Ca24V7Ga16PdC16 [#156] by ML-r2SCAN meta-GGA -> ρ_calc 3.57 g/cm3